Estimates for ideal, clean interfaces

We ran ML-estimated r2SCAN+rVV10 on the MgF2(100) [P42/mnm]/Mg2Si(110) [Fm-3m] interface and found that its separation work is 1.14 J m⁻².
When the HfRu(111) [Pm-3m]/ZrB12(111) [Fm-3m] interface is calculated with ML-estimated r2SCAN+rVV10, the separation work is 5.32 J m⁻².
We ran ML-estimated r2SCAN+rVV10 on the Co(100) [Fm-3m]/SiO2(101) [I-42d] interface (remark: this method failed a lab check: work of separation) and found that its separation work is 1.92 J m⁻².
We ran ML-estimated r2SCAN+rVV10 on the Cs(110) [Im-3m]/RuO2(110) [P42/mnm] interface and found that its separation work is 1.51 J m⁻².
When Fm-3m Cu(110) on Fm-3m NdTe(100) is calculated with ML-estimated r2SCAN+rVV10, the separation work is 1.71 J m⁻².
We ran ML-estimated r2SCAN+rVV10 on P6/mmm ZrB2(11-20) on Pm-3m CoAl(100) and found that its separation work is 5.5 J m⁻².
We ran ML-estimated r2SCAN+rVV10 on the Ce(111)/PbO(001) interface (remark: this method failed a lab check: a work of adhesion's change between two substrates) and found that its ideal work of separation (W_sep) is 0.7 J m⁻².
We ran ML-estimated r2SCAN+rVV10 on the Ti2AlC(0001) [P63/mmc]/LaGa2(10-11) [P6/mmm] interface and found that its separation work is 2.97 J m⁻².
When I4/mmm In(001) on Im-3m Nb(110) is calculated with ML-estimated r2SCAN+rVV10, the separation work is 2.59 J m⁻².
We ran ML-estimated r2SCAN+rVV10 on the Cu2ZnGeSe4(001) [I-42m]/AgAuF4(100) [I4/mcm] interface and found that its separation work is 0.51 J m⁻².
We ran ML-estimated r2SCAN+rVV10 on the VIr3(100) [Pm-3m]/TiAlN2(001) [P4/mmm] [rock salt (100)] interface and found that its separation work is 3.7 J m⁻².
We ran ML-estimated r2SCAN+rVV10 on the Li(111) [Im-3m]/MoSi2(101) [I4/mmm] interface and found that its separation work is 2.52 J m⁻².
When the LaMg3(111) [Fm-3m]/V2AlC(0001) [P63/mmc] interface is calculated with ML-estimated r2SCAN+rVV10, the separation work is 2.74 J m⁻².
When the Re(10-11) [P63/mmc]/FeNi3(111) [Pm-3m] interface is calculated with ML-estimated r2SCAN+rVV10, the separation work is 5.1 J m⁻².
We ran ML-estimated r2SCAN+rVV10 on the Zr3AlN(010) [Cmcm]/TaB(001) [Cmcm] interface and found that its separation work is 5.34 J m⁻².
We ran ML-estimated r2SCAN+rVV10 on the Nb4N5(100) [I4/m]/Hf2Ge(101) [I4/mcm] interface and found that its separation work is 2.99 J m⁻².
When the VIr3(110) [Pm-3m]/TiN(100) [Fm-3m] interface is calculated with ML-estimated r2SCAN+rVV10, the separation work is 2.98 J m⁻².
When the Pd(001)/polar orthorhombic hafnia-structured ZrO2(210) interface is calculated with ML-estimated r2SCAN+rVV10 (remark: this method failed a lab check: a work of adhesion's change between two substrates), the ideal work of separation (W_sep) is 1.41 J m⁻².
We ran ML-estimated r2SCAN+rVV10 on the AlInN2(100) [Pmc21] [wurtzite (11-20)]/ZnGa2Se4(100) [I-4] interface and found that its separation work is 0.47 J m⁻².
When the PaIr3(110) [Pm-3m]/Hf2S(10-10) [P63/mmc] interface is calculated with ML-estimated r2SCAN+rVV10, the separation work is 3.96 J m⁻².
When the V3B2(201) [P4/mbm]/ScPt(110) [Pm-3m] interface is calculated with ML-estimated r2SCAN+rVV10, the separation work is 3.66 J m⁻².
We ran ML-estimated r2SCAN+rVV10 on the Rh(111)/β-gallia-structured Al2O3(100) interface (remark: this method failed a lab check: a work of adhesion's change between two substrates) and found that its ideal work of separation (W_sep) is 0.79 J m⁻².
We ran ML-estimated r2SCAN+rVV10 on I4/m Nb5Se4(110) on P-3m1 MgBr2(0001) (remark: this method failed a lab check: work of separation) and found that its separation work is 0.19 J m⁻².
When the Cu(111)/Ta2O5(111) interface is calculated with ML-estimated r2SCAN+rVV10 (remark: this method failed a lab check: a work of adhesion's change between two substrates), the ideal work of separation (W_sep) is 0.93 J m⁻².
When the RbAgO(110) [I4/mmm]/Au2O3(010) [Fdd2] interface is calculated with ML-estimated r2SCAN+rVV10, the separation work is 1.65 J m⁻².
When the NaHoS2(10-14) [R-3m]/LiH(100) [Fm-3m] interface is calculated with ML-estimated r2SCAN+rVV10, the separation work is 0.48 J m⁻².
We ran ML-estimated r2SCAN+rVV10 on the Al(100) [Fm-3m]/SmSF(001) [P4/nmm] interface (remark: this method failed a lab check: work of separation) and found that its separation work is 1.01 J m⁻².
We ran ML-estimated r2SCAN+rVV10 on P42/mnm MoO2(101) on P63/mmc Ta2GaC(0001) and found that its separation work is 3.84 J m⁻².
When the GaF3(01-12) [R-3c]/AlN(11-20) [P63mc] interface is calculated with ML-estimated r2SCAN+rVV10, the separation work is 2.37 J m⁻².
We ran ML-estimated r2SCAN+rVV10 on the Si(111) [Fd-3m]/BiO2(001) [C2/c] interface and found that its separation work is 3.66 J m⁻².
When Ce(001) on LiF(001) (rock salt structure) is calculated with ML-estimated r2SCAN+rVV10 (remark: this method failed a lab check: a work of adhesion's change between two substrates), the ideal work of separation (W_sep) is 0.37 J m⁻².
We ran ML-estimated r2SCAN+rVV10 on Fm-3m Al(100) on F-43m NbRuSb(110) (remark: this method failed a lab check: work of separation) and found that its separation work is 2.65 J m⁻².